Estimates for ideal, clean interfaces

## WC(10-10) (P-6m2)/BaMgF₄(010) (Cmc2₁) stack
ML-estimated r²SCAN+rVV10 results
remark: this method failed a lab check: work of separation
work of interfacial separation: 0.41 J/m²

## Pm-3m YbHg(110) on Pnma TiB(210)
ML-estimated r²SCAN+rVV10 results
work of interfacial separation: 2.17 J/m²

## I4/mmm WSi2(110) on Cmc21 Ca3Ti2O7(100)
ML-estimated r²SCAN+rVV10 results
remark: this method failed a lab check: work of separation
work of interfacial separation: 1.33 J/m²

## NbIr(110) (P4/mmm)/Ca₂Ge(001) (Pnma) stack
ML-estimated r²SCAN+rVV10 results
remark: this method failed a lab check: work of separation
work of interfacial separation: 2.34 J/m²

## Pm-3m ZrRh3(111) on P63/mmc Nd(0001)
ML-estimated r²SCAN+rVV10 results
work of interfacial separation: 3.44 J/m²

## Au(111) on ZrC(110) (rock salt structure)
ML-estimated r²SCAN+rVV10 results
remark: this method has passed no lab check, and failed one on pairs that react
work of separation (WoS): 2.97 J/m²

## I-42d CuInSe2(110) on P63/mmc CaIn2P2(10-10)
ML-estimated r²SCAN+rVV10 results
work of interfacial separation: 0.49 J/m²

## Fm-3m BaS(100) on P-3m1 Tm2O2S(0001)
ML-estimated r²SCAN+rVV10 results
work of interfacial separation: 0.54 J/m²

## I41/amd YSi2(001) on Pm-3m AuZn(111)
ML-estimated r²SCAN+rVV10 results
work of interfacial separation: 2.18 J/m²

## FePt(101) (P4/mmm)/V₃Sn(111) (Pm-3n) stack
ML-estimated r²SCAN+rVV10 results
work of interfacial separation: 4.16 J/m²

## I4/mcm Ta2B(001) on P-1 Nb2Se9(001)
ML-estimated r²SCAN+rVV10 results
remark: this method failed a lab check: work of separation
work of interfacial separation: 3.67 J/m²

## SrS(100) (Fm-3m)/MgSe(100) (Fm-3m) stack
ML-estimated r²SCAN+rVV10 results
work of interfacial separation: 0.41 J/m²

## HfMo₂(100) (Fd-3m)/Ta₂AlC(0001) (P6₃/mmc) stack
ML-estimated r²SCAN+rVV10 results
work of interfacial separation: 5 J/m²

## SrMg(100) (Pm-3m)/CdSe(110) (F-43m) stack
ML-estimated r²SCAN+rVV10 results
remark: this method failed a lab check: work of separation
work of interfacial separation: 2.01 J/m²

## MnSe(100) (Fm-3m)/Si(100) (Fd-3m) stack
ML-estimated r²SCAN+rVV10 results
work of interfacial separation: 1.37 J/m²

## TiAl(001) (P4/mmm)/Ag(100) (Fm-3m) stack
ML-estimated r²SCAN+rVV10 results
work of interfacial separation: 3.61 J/m²

## InSb(110) (F-43m)/KAuO₂(011) (Pmmm) stack
ML-estimated r²SCAN+rVV10 results
work of interfacial separation: 0.56 J/m²

## YMg(110) (Pm-3m)/SiO₂(110) (I-42d) stack
ML-estimated r²SCAN+rVV10 results
remark: this method failed a lab check: work of separation
work of interfacial separation: 2.67 J/m²

## RbO(001) (Immm)/Ba₃In₂O₆(001) (I4/mmm) stack
ML-estimated r²SCAN+rVV10 results
work of interfacial separation: 0.27 J/m²

## Pb(001)/Si-terminated W5Si3-structured W₅Si₃(110)
ML-estimated r²SCAN+rVV10 results
remark: this method has passed no lab check, and failed one on pairs that react
work of separation (WoS): 1.09 J/m²

## Mo(110) on NiGe(011) (MnP structure)
ML-estimated r²SCAN+rVV10 results
remark: this method has passed no lab check, and failed one on pairs that react
work of separation (WoS): 3.43 J/m²